Estimates only: a machine-learned model predicted what each named method would give, and no value below is a calculation or measurement. Some random noise has been added.

Estimated r²SCAN | substitutional beryllium on the Si site at the Ag (fcc)/Si(110) interface (remark: an idealized interface) | minimum segregation energy (interface minus semiconductor interior, at the most favourable site) | -1.0 eV
Density functional theory with estimated HSE06 puts the E_bind (> 0 is attractive) for neutral defects for a nearest-neighbor Co(Ge)–Co(Ge) pair in zincblende SiGe (F-43m, #216, chemically ordered alloy) at about 0.6 eV.
Question: For Li on Ge(001) with the hydrogen interstitial at the interface (remark: an idealized interface), what is the segregation energy (final minus initial energy as the dopant leaves the semiconductor interior for the best interface site) in estimated r²SCAN? Answer: -1.0 eV.
With exchange and correlation described by estimated HSE06, the binding energy (positive if they attract) (between neutral defects) for the $\mathrm{Al_{i}}$-$\mathrm{Pd_{i}}$ complex in diamond-cubic Ge (Fd$\bar{3}$m) is about 1.4 eV.
Estimated association energy (neutral pair from neutral constituents, > 0 is attractive) for a Sc monovacancy paired with a Li interstitial (V_Sc–Li_i) in cubic Sc2O3 (No. 206) (estimated HSE06): about 6.0 eV.
With exchange and correlation described by estimated r²SCAN, the solute segregation energy (energy with the dopant at its preferred interface site less that with it in the semiconductor) for a single silver interstitial at the buried interface of Cu-covered Si(111) (remark: an idealized interface) is -0.4 eV.
Estimated solute segregation energy (energy with the dopant at its preferred interface site less that with it in the semiconductor) for copper at an interstitial site at an interface site in the CaSi (CrB type)/Si(110) stack (remark: an idealized interface) (estimated r²SCAN): -0.8 eV.
The short answer is that the estimated r²SCAN relaxed work of separation for an interface holding aluminum at 6.7 atoms per nm² between Rh(111) and La2SiO5(100) (remark: not checked against measurements) is about 0.9 J m⁻².
